| Compound | Space group | Theory | Average interband contribution to Im(ε) in the 800–2500 nm range |
|---|---|---|---|
| Sr2Co3Ni13C4 | F-43m | ML-r2SCAN | 46.5 |